GaP(111)B with a BaF2(111) overlayer / ML-r²SCAN+rVV10 (remark: this method failed a lab check) / work of separation: 0.60 J/m²
FeTaNbO6 in P42nm, no. 102 / ML-HSE06 / electronic permittivity: 5.25
amorphous SiO2/HfO2 with an oxide layer of 75% Sn and 25% Sr / ML-r2SCAN (remark: a learned potential made the glass; this method failed a lab check; the HfO2 is largely crystalline) / threshold shift: -0.348 V
HoTl(110) contact to cubic C(111) / ML-r²SCAN+rVV10 with HSE06 band edges (remark: this method failed a lab check; 4f levels left out) / electron barrier: 4.29 eV
CaDyScSe4 in P-3m1, no. 164 / ML-r2SCAN (remark: without LO-TO splitting) / highest zone-center phonon: 272 cm-1
C32H26N2 in P-1, no. 2, V_H center, in the growth that favours it most / ML-r²SCAN with HSE06 band edges (remark: further charges may be stable) / formation energy with Fermi level in mid gap: 1.64 eV
NiSi3P4 in Pmn21, no. 31 / ML-r2SCAN / electronic permittivity by r2SCAN: 15.9
amorphous Ge37As24S27Te12 / ML-r²SCAN+D3 (remark: a learned potential made the glass) / estimated gap without tail states: 1.30 eV
Tl(0001)/LiF(001) interface / ML-r²SCAN+rVV10 (remark: this method failed a lab check) / work of separation: 0.26 J/m²
Tc3Ta on amorphous HfO2 / ML-r2SCAN (remark: a learned potential made the glass; this method failed a lab check) / effective work function: 3.98 eV
KNaSi2O5 in P21/c / ML-r²SCAN+rVV10 / shear modulus: 30.2 GPa
CaAu5/AlN(000-1) / ML-r²SCAN with HSE06 band edges (remark: this method failed a lab check) / electron barrier: 2.54 eV
RbGaO2 in Cmcm, no. 63 / ML-r2SCAN (remark: without LO-TO splitting) / highest zone-center phonon: 776 cm-1
a-SiO2 with a Re3La metal gate / ML-r2SCAN (remark: a learned potential made the glass) / unrelaxed work of separation: 2.02 J/m²
CaCoTeO5 in C2/c, no. 15 / ML-HSE06 / electronic permittivity: 3.55
Sc3GaO6 in P21/c, temperature: 300 / ML-r2SCAN / mean lattice thermal conductivity with one isotope of each element at 300 K by the Boltzmann equation in r2SCAN: 4.0 W/(m K)
amorphous La55Si38Ti7 oxide / ML-r2SCAN (remark: a learned potential made the glass) / estimated gap with tail states: 3.93 eV
Ir3Ru in P-6m2, no. 187, Ir_Ru–Ru_Ir double antisite, charge: 0 / ML-r2SCAN / energy to exchange two nearby atoms: -0.12 eV
NaLi11P4 in Pm-3m, no. 221, (21-31) facet / ML-r²SCAN+rVV10 / surface energy: 0.76 J/m2
amorphous SiO2/HfO2 interface modified by an oxide layer of 50 at.% B and 50 at.% Be on a cation basis / ML-r2SCAN (remark: a learned potential made the glass; this method failed a lab check; the HfO2 is largely crystalline) / threshold shift: 0.005 V
amorphous S-Ge-In (41 at.% Ge and 12 at.% In, balance S) / ML-r²SCAN with HSE06's shift (remark: a learned potential made the glass; this method failed a lab check) / estimated Tauc gap: 0.70 eV
LiF(100)/LiCl(100) interface / ML-r²SCAN+rVV10 with HSE06 band edges / valence offset (film less substrate): -2.49 eV
HgSi in Pnma, no. 62 / ML-r2SCAN / shear modulus: 13.8 GPa
Sr0.5Pb0.5Hf0.5Sn0.5O3/SrHf0.5Ti0.5O3 heterojunction (substrate: BaSn0.5Ti0.5O3(001)) / an ML model of a dielectric-dependent hybrid+SOC (remark: this method failed a lab check) / hole barrier from the first layer into the second: 0.76 eV